ML estimates for known or invented materials

We ran ML-GW (G0W0 from HSE06) on Li2HfAs2 in #164 and found that its estimated band-gap energy is 0.46 eV.
When Cs12Ag5CuGeNb5Te5S19 in #1 is calculated with ML-hybrid DFT (HSE06), the estimated band-gap energy is 1.01 eV.
When Li3SbO4 in P2/c is calculated with ML-DD-r2SCANH with spin-orbit coupling, the estimated band-gap energy is 6.81 eV.
When N18H14O in P21 is calculated with ML-hybrid DFT (HSE06), the estimated band-gap energy is 5.43 eV.
When C14H12ClNO2S in P-1 is calculated with ML-hybrid DFT (HSE06), the estimated band-gap energy is 4.00 eV.
When CsTaBr6 in R-3 is calculated with ML-hybrid DFT (HSE06), the estimated band-gap energy is 2.91 eV.
We ran ML-hybrid DFT (HSE06) on C6H6N4O4 in #9 and found that its estimated band-gap energy is 3.30 eV.
We ran ML-hybrid DFT (HSE06) on Mo17TiSi36 in #123 and found that its estimated band-gap energy is 0.00 eV.
When CuMoO3 in #161 is calculated with ML-DD-RSH-CAM with spin-orbit coupling, the estimated band-gap energy is 0.96 eV.
When GeTe2O5F2 in Cmme is calculated with ML-HSE06+D3, the estimated band-gap energy is 5.05 eV.
We ran ML-hybrid DFT (HSE06) on Ba8Br9Cl3O2 in #9 and found that its estimated band-gap energy is 5.31 eV.
When caesium sulfamate in #14 is calculated with ML-hybrid DFT (HSE06), the estimated band-gap energy is 7.10 eV.